# Surrogate-model predictions

We ran ML-r2SCAN+rVV10 on bilayer CuAlP2Se6 (remark: this method failed a lab check) and found that its reversible work of separation per unit interface area is 0.270 J m-2. We ran ML-r2SCAN on Rb2BeH4 in Pnma and found that its static dielectric constant κ is 6.51.